Approximate values from a learned model for known or invented materials:

ML-r2SCAN+rVV10 with HSE06 band edges run on monolayer Sb2Te3/IrO2(110) (remark: this method failed a lab check) finished: n-type Schottky barrier = 0.07 eV